# Predictions of a model fitted to DFT for real and hypothetical materials (not first-principles results)

With ML-r²SCAN, we obtain for the Mo$_{3}$Ga/c-BN(001) interface a γ$_{int}$ of 4.34 J m⁻².

With ML-r²SCAN, we obtain for the (11$\bar{2}$) surface of CoCuGeS$_{4}$ [Pc, monoclinic] a surface energy per unit area of 0.62 J m⁻².

Calculations on double-layer MnPS$_{4}$ with ML-r²SCAN+rVV10 (remark: this method failed a lab check) yield an interfacial work of separation of 0.256 J m⁻².

Calculations on the Nb$_{5}$Si$_{3}$/3C-SiC(100) interface with ML-r²SCAN yield a γ$_{int}$ of 2.41 J m⁻².

With ML-G0W0 with spin-orbit coupling, we obtain for Zn$_{3}$BeTe$_{4}$ [Pmn2$_{1}$, orthorhombic] a predicted energy gap of 2.78 eV.

Calculations on amorphous Ni69Y31 oxide with ML-r²SCAN (remark: a learned potential made the glass) yield an ε$_{s}$ of 15.2.

With ML-HSE06, we obtain for WAl$_{3}$Mg$_{2}$S$_{8}$ [R$\bar{3}$m, rhombohedral] a predicted energy gap of 2.13 eV.

With ML-r²SCAN+rVV10, we obtain for Cu2Br13 [P-1] a predicted energy gap of 0.00 eV.

With ML-r²SCAN, we obtain for Nb$_{2}$CaO$_{4}$ [Pbcm, orthorhombic] a formation energy per atom of -2.91 eV atom⁻¹.

With ML-r²SCAN+rVV10, we obtain for TlDy₂InS₄ [R3̄m] a K$_{0}$ of 51.8 GPa.

With ML-HSE06, we obtain for Sn$_{3}$B$_{3}$PtSe$_{5}$S$_{4}$ [Immm, orthorhombic] a predicted energy gap of 0.00 eV.

With ML-HSE06, we obtain for the (011) surface of Rb$_{2}$SiAs$_{2}$ [Ibam, orthorhombic] (from the bulk band edges) an IP of 3.01 eV.

Calculations on Pt$_{8}$Rh$_{2}$Mn [Fm$\bar{3}$m, cubic] with ML-r²SCAN yield a plasma frequency of 5.06 eV.

With an ML model of a dielectric-dependent hybrid+SOC, we obtain for the β-Al$_{0.5}$In$_{0.5}$GaO$_{3}$–β-(Al$_{0.125}$Ga$_{0.875}$)$_{2}$O$_{3}$ heterointerface, coherently strained to ($\bar{2}$01)-oriented β-Al$_{0.25}$Ga$_{1.75}$O$_{3}$ (remark: this method failed a lab check) a valence band offset of the first layer with respect to the second layer of 0.44 eV.

With ML-r²SCAN+rVV10, we obtain for amorphous La34Hf25Sr22Nb19 oxide (remark: a learned potential made the glass) a density (d) of 6.26 g cm⁻³.

Calculations on Ge(111) (Fd$\bar{3}$m) covered by NaI(110) (Fm$\bar{3}$m) with ML-r²SCAN+rVV10 with HSE06 band edges yield a valence band offset of the film with respect to the substrate of -2.63 eV.

With ML-r²SCAN+rVV10 with HSE06 band edges, we obtain for the corundum-structured Al$_{2}$O$_{3}$(0001)/K(110) interface an n-type barrier height of 2.90 eV.

Calculations on sulfur vacancy diffusion in Ta$_{4}$TeS$_{6}$ [Pc, monoclinic] (ion charge: -2, path: the easiest) with ML-r²SCAN+rVV10 on a learned potential's paths yield a migration energy of 2.08 eV.

Calculations on amorphous Te34Zr27Hf23La16 oxide with ML-r²SCAN+rVV10 (remark: a learned potential made the glass) yield a formation energy E$_{f}$ of -2.80 eV atom⁻¹.

Calculations on Pd$_{15}$ZrMg$_{4}$ [P4/mmm, tetragonal] with ML-r²SCAN yield a plasma frequency of 4.20 eV.

Calculations on TbCoGa [Pnma] with ML-r²SCAN yield a K$_{0}$ of 85 GPa.

Calculations on MnCaGeO$_{4}$ [Cmcm, orthorhombic] with ML-r²SCAN+U yield a m$_{h}$* of 4.5 mₑ.

Calculations on melt-quenched amorphous silicon lanthanum oxynitride (La/(Si+La) = 0.36, N/(N+O) = 0.24) with ML-r²SCAN+rVV10 (remark: a learned potential made the glass) yield a Young's modulus of 92 GPa.

Calculations on the lithium vacancy in AgLi$_{5}$Sb$_{2}$ [P$\bar{4}$m2, tetragonal] with ML-HSE06 (remark: further charges may be stable) yield a (+/0) defect level above the top of the valence band of 0.01 eV.

Calculations on ordered Rh$_{2}$As$_{0.8}$P$_{0.2}$ [R$\bar{3}$m, rhombohedral] with ML-r²SCAN yield a formation energy per atom of -0.55 eV atom⁻¹.

Calculations on V$_{2}$TmYSr$_{2}$O$_{7}$ [Ima2, orthorhombic] with ML-r²SCAN+U yield a m$_{h}$* of 4.4 mₑ.

Calculations on Amm2 KNbO3(010) on Pnma LaInO3(100) with ML-r²SCAN+rVV10 with HSE06 band edges yield a valence band offset of the film with respect to the substrate of -0.36 eV.

Calculations on C15b Ni$_{4}$MgY with ML-r²SCAN yield a plasma frequency of 3.60 eV.

Calculations on AlSb/CdSe on InAs0.75Sb0.25(001) with ML-HSE06+SOC (remark: this method failed a lab check) yield a valence band offset of the first layer with respect to the second layer of 1.05 eV.

Calculations on Si$_{3}$Sb$_{2}$O$_{9}$ [P6$_{3}$/m, hexagonal] with ML-r²SCAN+rVV10 yield a K$_{0}$ of 48.9 GPa.

With ML-r²SCAN, we obtain for the (20-1) surface of Mg2In7 [C2/m] a surface energy per unit area of 0.42 J m⁻².

Calculations on TlSiSe$_{2}$ [P$\bar{1}$, triclinic] with ML-HSE06 yield a predicted energy gap of 2.05 eV.